Estimates, from a fitted model

# ML-estimated lattice constant c [Å]; ML-estimated coefficient of thermal expansion [ppm/K]; ML-estimated Hill shear modulus [GPa]; ML-estimated formation enthalpy [eV/atom]
Hf6ZnAs2 (P-62m, #189) is 3.87 9.5 74 -0.72
CsHoTe2 (R-3m) is 27.0 17.8 17.6 -1.59
B0.4Y0.6VO4 (I41/amd, #141) is 6.1 4.8 50 -2.92
CsYS2 (R-3m, #166) is 23.5 15.1 27.7 -2.17
Sn0.2Ge0.8Bi6S10 (R-3m) is 24.9 14.6 20.4 -0.35
Pd4B (P4/nmm, #129) is 6.0 11.2 51 -0.22
NdLuSi (P4/nmm, #129) is 12.3 10.1 40.7 -0.72
K3Ba4Cd2P5 (P63/mmc) is 12.9 17.3 18.9 -0.84
Nd2CoGe2 (P4/mbm) is 5.7 12.5 45.5 -0.78
CuTeRuO (P4/nmm, #129) is 11.0 11.1 26.5 -0.54
GePt0.43Co0.57 (P4/mmm, #123) is 6.6 12.5 70 -0.33
KGa(SeO4)2 (P-3, #147) is 10.9 20.9 21.6 -1.32
Na0.96Li0.04FeO2 (R-3m, #166) is 16.1 12.5 65 -1.82
MnCN2 (manganese carbodiimide) (P63/mmc, #194) is 11.1 10.9 34.1 -0.22
Ca3ScB3O9 (R-3) is 9.9 8.2 52 -3.27
NaPt (P-6m2, #187) is 4.63 21.4 36.5 -0.27
AgCrTe2 (R3m, #160) is 19.7 11.5 18.0 -0.32
Y5Mg5Ga12Si6Ni4 (P4/mmm, #123) is 8.2 13.7 52 -0.56
Ba3Ta2Zn0.74Cd0.26O9 (P-3m1) is 7.8 9.8 68 -3.14
PbBiO2Br0.4Cl0.6 (I4/mmm, #139) is 12.8 17.0 22.7 -1.31
LuGe6Mo6 (P6/mmm) is 7.6 8.5 112 -0.32
KV(HO2)2 (I-42d, #122) is 7.7 27.1 13.8 -1.88
Ba3As1.3B0.7O2.76 (P63/mmc, #194) is 13.9 14.9 25.1 -2.41
Na3TbSi2O7 (P63/mcm, #193) is 11.4 11.0 40.6 -3.00
I3Pt (R-3, #148) is 16.4 31.1 9.9 -0.21
Ba0.15Sb1.4As0.6Se3 (R-3m, #166) is 34.9 18.3 18.3 -0.33
EuScSn4N7 (P63mc, #186) is 11.5 6.6 91 -0.54
Pr8CoP3 (P63mc, #186) is 7.4 12.2 26.8 -0.85
In6PbO8 (R-3, #148) is 13.1 11.7 45.6 -1.67
Rb2Te2S3O16 (P-421m, #113) is 11.3 20.8 18.9 -1.51
Tl4Br6Pt (P4/mnc, #128) is 8.2 34.9 7.8 -0.74
HoMn6Ge5Al (P6/mmm, #191) is 9.1 12.9 80 -0.34